Output of a DFT surrogate (not calculations).

ML-r2SCAN+rVV10 gives Ge₀.₄₂Sb₀.₃₂S₀.₁₅Te₀.₁₁ glass (remark: a learned potential made the glass) a mass density (ρ) of 5.26 g/cm^3. ML-r2SCAN+rVV10 gives amorphous Al45Ga25Si19Ti11 oxide (remark: a learned potential made the glass) a mass density (ρ) of 3.48 g/cm^3. ML-r2SCAN+rVV10 gives Zn₀.₄₁Si₀.₃₃B₀.₂₆Ox glass (remark: a learned potential made the glass) a mass density (ρ) of 3.35 g/cm^3. ML-r2SCAN+rVV10 predicts that amorphous Nb46Te9Se45 (remark: a learned potential made the glass) has a mass density (ρ) of 6.15 g/cm^3. ML-r2SCAN+rVV10 gives zirconium silicon oxide glass (Si/(Zr+Si) = 0.16) (remark: a learned potential made the glass) a mass density (ρ) of 5.02 g/cm^3. ML-r2SCAN+rVV10 gives In₀.₈₉Al₀.₀₅Si₀.₀₆Ox glass (remark: a learned potential made the glass) a mass density (ρ) of 6.49 g/cm^3. ML-r2SCAN+rVV10 predicts that Si₀.₃₄K₀.₃₄Ti₀.₃₂Ox glass (remark: a learned potential made the glass) has a mass density (ρ) of 2.68 g/cm^3. ML-r2SCAN+rVV10 predicts that silicon strontium oxynitride glass (Si₀.₈₁Sr₀.₁₉O₁.₅₅₁N₀.₁₇₂) (remark: a learned potential made the glass) has a mass density (ρ) of 2.83 g/cm^3. ML-r2SCAN gives amorphous Ni66Zr22Co12 (remark: a learned potential made the glass) a mass density (ρ) of 8.43 g/cm^3. ML-r2SCAN predicts that Fe₀.₅B₀.₃₂W₀.₁₁Co₀.₀₇ glass (remark: a learned potential made the glass) has a mass density (ρ) of 9.18 g/cm^3. ML-r2SCAN+rVV10 gives silicon calcium oxynitride glass (Si₀.₅₇Ca₀.₄₃O₀.₆₂₈N₀.₆₂₈) (remark: a learned potential made the glass) a mass density (ρ) of 2.92 g/cm^3. ML-r2SCAN+rVV10 gives boron silicon oxynitride glass (B₀.₆₆Si₀.₃₄O₀.₉₀₆N₀.₅₀₉) (remark: a learned potential made the glass) a mass density (ρ) of 2.11 g/cm^3.